Estimated by a model fitted to DFT

## sapphire (Al$_2$O$_3$), substitutional Na impurity at the Al site next to a vanadium interstitial
surrogate DFT-HSE06 results
binding energy (positive if they attract) (between neutral defects): 10.15 eV

## 4H-SiC, Ta$_\text{C}$–Na$_\text{i}$
ML-DFT-HSE06 results
binding energy (positive if they attract) (Ta_C(+1) + Na_i(+1) → Ta_C–Na_i(+2)): 0.02 eV

## monoclinic HfO2 [P21/c], In on Hf's site next to a vacancy of Hf
surrogate DFT-HSE06 results
binding energy (positive if they attract) (In_Hf(-1) + v_Hf(-4) → In_Hf–v_Hf(-5)): -0.66 eV

## beta-Ga2O3 [C2/m], In on Ga's site next to interstitial Mn
surrogate DFT-HSE06 results
binding energy (positive if they attract) (In_Ga(0) + Mn_i(0) → In_Ga–Mn_i(0)): 0.06 eV

## baddeleyite (ZrO$_2$), Ba$_\text{Zr}$–N$_\text{i}$
surrogate DFT-HSE06 results
binding energy (positive if they attract) (Ba_Zr(-2) + N_i(-2) → Ba_Zr–N_i(-4)): -0.46 eV

## cubic Y$_2$O$_3$ [No. 206], Ca$_\text{Y}$–Ga$_\text{O}$
estimated DFT-HSE06 results
binding energy (positive if they attract) (Ca_Y(-1) + Ga_O(+5) → Ca_Y–Ga_O(+4)): 2.15 eV

## CdTe, Ag$_\text{Cd}$–V$_\text{Cd}$
ML-DFT-HSE06 results
binding energy (positive if they attract) (Ag_Cd(-1) + v_Cd(-1) → Ag_Cd–v_Cd(-2)): -0.05 eV

## AlN, Sc$_\text{Al}$–Fe$_\text{i}$
ML-estimated DFT-HSE06 results
binding energy (positive if they attract) (Sc_Al(0) + Fe_i(+2) → Sc_Al–Fe_i(+2)): 0.27 eV

## GaN, Al$_\text{Ga}$–Cu$_\text{Ga}$
estimated DFT-HSE06 results
binding energy (positive if they attract) (between neutral defects): 0.04 eV

## antiferrodistortive SrTiO$_3$, Ag$_\text{Ti}$–Sn$_\text{Ti}$
ML-predicted DFT-HSE06 results
binding energy (positive if they attract) (between neutral defects): -0.02 eV

## 2H-WS2 [P63/mmc], Ti on W's site next to interstitial F
surrogate DFT-HSE06 results
binding energy (positive if they attract) (Fermi level at mid-gap): -0.32 eV

## Si, I$_\text{Si}$–In$_\text{Si}$
surrogate DFT-HSE06 results
binding energy (positive if they attract) (I_Si(+2) + In_Si(-1) → I_Si–In_Si(+1)): 1.52 eV

## Ge, Ti$_\text{Ge}$–V$_\text{Ge}$
ML-predicted DFT-HSE06 results
binding energy (positive if they attract) (Ti_Ge(0) + v_Ge(-2) → Ti_Ge–v_Ge(-2)): 0.95 eV

## GaAs, F$_\text{As}$–H$_\text{i}$
ML-predicted DFT-HSE06 results
binding energy (positive if they attract) (F_As(0) + H_i(-1) → F_As–H_i(-1)): 1.51 eV

## alpha-quartz SiO$_2$, Hf$_\text{Si}$–Be$_\text{i}$
ML-DFT-HSE06 results
binding energy (positive if they attract) (Fermi level at mid-gap): 0.35 eV

## ZnO, Be$_\text{Zn}$–Li$_\text{Zn}$
ML-predicted DFT-HSE06 results
binding energy (positive if they attract) (between neutral defects): 0.52 eV